Estimated by a model fitted to DFT

surrogate r2SCAN+rVV10 predicts that Pm-3m TmIn3(110) on P21/m HfS3(001) (remark: this method failed a lab check: work of separation) has an interfacial work of separation of 1.35 J m⁻². surrogate r2SCAN+rVV10 gives ZrSi2 (010) covered by ZrAl3 (001) an interfacial work of separation of 3 J m⁻².